Cu2BeSnSe4 (I-42m), Cu antisite on the Be site by ML-r2SCAN+rVV10 with HSE06 band edges (remark: further charges may be stable) => E(0/1-) - E_VBM 0.13 eV